Estimated by a model fitted to DFT

| crystal | method | remark | work of separation [J/m²] |
|---|---|---|---|
| Cd(0001)/WO₂(111) (tugarinovite structure) | estimated r²SCAN+rVV10 | this method has passed no lab check, and failed one on pairs that react | 1.04 |